crystal & symmetry & case & method & remark & result \\
\hline
GaSb/In$_{0.25}$Ga$_{0.75}$As$_{0.1875}$Sb$_{0.8125}$ heterojunction (substrate: InP(110)) & - & - & ML-HSE06+SOC & this method failed a lab check & VBO (GaSb relative to In$_{0.25}$Ga$_{0.75}$As$_{0.1875}$Sb$_{0.8125}$) 0.05 eV \\
K0.5Ag0.5NbO3/NaSbO3 on KTaO3(001) & - & - & an ML model of a dielectric-dependent hybrid+SOC & this method failed a lab check & VBO (K$_{0.5}$Ag$_{0.5}$NbO$_3$ relative to NaSbO$_3$) 0.90 eV \\
CaAs2O6 & Cc & F on O's site & ML-DD-RSH-CAM & further charges may be stable & (1+/0) level relative to the valence band maximum 5.30 eV \\
Zr$_{0.41}$Ge$_{0.59}$ glass & - & - & ML-r2SCAN+rVV10 & a learned potential made the glass & gravimetric density 6.52 g/cc \\